README: all listed values are machine-learned estimates of what the stated method would give and should not be cited as calculations or measurements. Some random noise has been added.

For a single Na interstitial at the interface of Si(110) with an overlayer of Ni2Ge (Co2Si type) (remark: an idealized interface), ML-predicted r2SCAN gives the segregation energy (dopant energy at the best interface site minus that inside the semiconductor) as -1.25 eV.
The ML-predicted r2SCAN value of the interfacial segregation energy for one W atom in an interstitial position at the boundary between SiGe(110) and a film of Ru2Si (remark: an idealized interface) is -2.7 eV.
Note on a single Au interstitial sitting between the Au film and the SiGe(001) surface (remark: an idealized interface): segregation energy with ML-predicted r2SCAN is about -2.22 eV.
Density functional theory with ML-predicted r2SCAN puts the interfacial dopant segregation energy for a single S interstitial at the interface between amorphous PrYO3 and Ge(001) (remark: an idealized interface; a learned potential made the glass) at -3.15 eV.
For As on the Si sublattice where amorphous CaO meets Si(001) (remark: an idealized interface; a learned potential made the glass), we find the ML-predicted r2SCAN energy of segregation (dopant at the optimal interface site minus dopant in the semiconductor) to be about -0.34 eV.
With the ML-predicted r2SCAN functional, the minimum segregation energy (interface minus semiconductor interior, at the most favourable site) for a single Ru interstitial placed at the Tl-on-SiGe(110) interface (remark: an idealized interface) works out to about -1.3 eV.
In this work, the segregation energy (minimum dopant energy over interface sites minus its energy within the semiconductor) for substitutional C at an interface site in the Pt/Ge(110) stack (remark: an idealized interface) at the ML-predicted r2SCAN level is -1.0 eV.
Turning to the Zn interstitial at the interface of PdSi on Ge(111) (remark: an idealized interface), the ML-predicted r2SCAN segregation energy (best interface site versus semiconductor bulk, negative values favour pile-up) amounts to about -2.4 eV.
What does ML-predicted r2SCAN give for the interface segregation energy of the Ag_i defect at the junction of Yb3Si5 and Ge(001) (remark: an idealized interface)? -1.7 eV.
The ML-predicted r2SCAN value of the best-site segregation energy (interface minus semiconductor interior) for interstitial Cu at an interface site in the Na/Si(110) stack (remark: an idealized interface) is about -1.38 eV.
Note that the ML-predicted r2SCAN interface segregation energy (lowest-energy interface site minus semiconductor bulk site) for the Y3Si5/Ge(110) interface with the Sb-on-Ge substitution (remark: an idealized interface) is -1.1 eV.
For a substitutional Sn atom at the SiGe(001) face beneath a layer of Tl (remark: an idealized interface), the interfacial segregation energy (energy at the preferred interface site, taking the semiconductor interior as zero) expected from ML-predicted r2SCAN is 0.2 eV.
Based on ML-predicted r2SCAN, the bulk-to-interface transfer energy (dopant energy at the best interface site minus that in the semiconductor) for an extra Cr atom between lattice sites at the interface between ScPt (relaxed from COD 1523662) and Si(111) (remark: an idealized interface) is estimated at about -1.69 eV.
With ML-predicted r2SCAN, the segregation energy (energy change on moving the dopant from inside the semiconductor to its most stable interface site) for interstitial B at the Pt3Si (cementite type)/Ge(001) interface (remark: an idealized interface) is -3.60 eV.
Turning to interstitial Pd at an interface site in the amorphous Y0.8Al0.2O1.5/Si(001) stack (remark: an idealized interface; a learned potential made the glass), the ML-predicted r2SCAN segregation energy (minimum dopant energy over interface sites minus its energy within the semiconductor) amounts to about -1.1 eV.
